Machine-learning estimates, not calculations

At the ML-predicted r2SCAN+rVV10 level, Rh(001) on MoSi2(110) (molybdenum disilicide structure) (remark: this method has passed no lab check, and failed one on pairs that react) shows a work of separation (WoS) of 5.12 J/m2.

At the ML-predicted r2SCAN+rVV10 level, P4/nmm Ba2OTe(001) on P21/m HfSe3(10-1) shows a work of interfacial separation of 0.41 J/m2.

According to ML-predicted r2SCAN+rVV10, F-43m ZnSe(110) on top of R-3m NaInSe$_{2}$(01-12) has a work of interfacial separation of 0.5 J/m2.

According to ML-predicted r2SCAN+rVV10, P-42$_{1}$c Pd$_{4}$S(001) on top of R-3c LaAlO$_{3}$(10-14) (remark: this method failed a lab check: work of separation) has a work of interfacial separation of 1.55 J/m2.

At the ML-predicted r2SCAN+rVV10 level, P6$_{3}$/mmc Sc$_{2}$O$_{2}$S(0001) on top of P-3m1 CaMg$_{2}$Bi$_{2}$(0001) shows a work of interfacial separation of 0.71 J/m2.

At the ML-predicted r2SCAN+rVV10 level, P6/mmm ZrB$_{2}$(0001) on top of P4/mbm YB$_{4}$(100) shows a work of interfacial separation of 3.21 J/m2.

At the ML-predicted r2SCAN+rVV10 level, R-3m RbNdS$_{2}$(10-14) on top of C2/m BaBiO$_{3}$(111) shows a work of interfacial separation of 1.05 J/m2.

According to ML-predicted r2SCAN+rVV10, P6$_{3}$/mmc Ru(10-10) on top of P6$_{3}$/mmc ZrNi$_{3}$(10-10) has a work of interfacial separation of 5.88 J/m2.

According to ML-predicted r2SCAN+rVV10, I4/mmm Y$_{2}$BiO$_{2}$(101) on top of P-3m1 Nd$_{2}$O$_{3}$(0001) (remark: this method failed a lab check: work of separation) has a work of interfacial separation of 1.34 J/m2.

According to ML-predicted r2SCAN+rVV10, Pm-3m FeNi$_{3}$(110) on top of F-43m GaAs(110) (remark: this method failed a lab check: work of separation) has a work of interfacial separation of 2.44 J/m2.

At the ML-predicted r2SCAN+rVV10 level, a Mg(0001) coating on ThO$_{2}$(111) (remark: this method failed a lab check: a work of adhesion's change between two substrates) shows a work of separation (WoS) of 0.54 J/m2.

At the ML-predicted r2SCAN+rVV10 level, P63/mmc PtSn(10-11) on Pmn21 Cu2CdSiSe4(010) (remark: this method failed a lab check: work of separation) shows a work of interfacial separation of 1.21 J/m2.

At the ML-predicted r2SCAN+rVV10 level, Pm-3n Mo3Ga(111) on Pnma SrZnO2(001) (remark: this method failed a lab check: work of separation) shows a work of interfacial separation of 2.4 J/m2.

According to ML-predicted r2SCAN+rVV10, I4/mmm ZrAl$_{3}$(001) on top of P4$_{2}$/mnm TaO$_{2}$(100) has a work of interfacial separation of 1.97 J/m2.

According to ML-predicted r2SCAN+rVV10, F-43m InP(110) on top of Pnma PrScO$_{3}$(001) has a work of interfacial separation of 1.25 J/m2.

According to ML-predicted r2SCAN+rVV10, R-3m YOF(01-12) on top of P2$_{1}$/c BaO$_{2}$H$_{2}$(001) has a work of interfacial separation of 1.03 J/m2.